The numbers that follow are not calculations or measurements: all are machine-learned estimates of what the specified method would give. Some random noise has been added.

Surrogate HSE06 puts the pair binding energy for the Sb-on-Ge substitution directly beside a single Pd atom replacing Ge in SiGe, ordered as zinc blende (the real alloy is random) (remark: all defects neutral) at 1.6 eV.
Note that the surrogate HSE06 association energy (energy released on pairing, with all species neutral) for an extra S atom between lattice sites immediately neighbouring the F_O substitutional defect in BeO is about 4.9 eV.
The total binding energy (fully separated minus clustered, neutral charge states throughout) obtained with surrogate HSE06 for a vacancy with two P and two Ge on neighbouring lattice sites in silicon is 4.5 eV.
When Pb(001)/TaSi2(10-11) (C40 structure) with an amount of B equivalent to 1.44 ML between film and substrate (remark: not checked against measurements) is treated with surrogate r2SCAN, the relaxed film-substrate work of separation is about 0.68 J/m².
In the case of the Al(111)/TaB(101) (CrB structure) boundary decorated with 2/3 ML of H (remark: this method has passed no lab check, and failed one on pairs that react), the relaxed film-substrate work of separation from surrogate r2SCAN+rVV10 is 1.7 J/m².
Property: pairing energy (isolated neutral defects minus neutral pair, positive if bound); system: one Pd atom adsorbed on the sheet in the first coordination shell of the Cl adatom in monolayer MoS2; surrogate HSE06 value: 3.24 eV.
Turning to the amorphous ScTaO4/Si(001) heterointerface hosting the Mo interstitial (remark: an idealized interface; a learned potential made the glass), the surrogate r2SCAN segregation energy per atom (most stable interface position minus a position inside the semiconductor) amounts to about -0.03 eV.
Evaluating the segregation energy per atom (most stable interface position minus a position inside the semiconductor) for the PdGe/Si(001) heterointerface hosting an extra Co atom between lattice sites (remark: an idealized interface) with surrogate r2SCAN gives -1.47 eV.
